Estimates for ideal, clean interfaces

Within estimated r²SCAN+rVV10, P63/mmc Nb2AlC(0001) on a Pnma nickel monosilicide (011) substrate is found to have an ideal work of separation of 4.8 J/m².

P-6m2 tantalum nitride (11-20) on a Pnma nickel monosilicide (001) substrate was studied in estimated r²SCAN+rVV10, where its ideal work of separation equals 3.9 J/m².

Within estimated r²SCAN+rVV10, I-42d CuGaSe2(101) on P-62m SrAs(10-10) is found to have an ideal work of separation of 1 J/m².

P4/nmm Ta2Se(001) on a Pnma SrCaGe(100) substrate was studied in estimated r²SCAN+rVV10 (remark: this method failed a lab check: work of separation), where its ideal work of separation equals 0.7 J/m².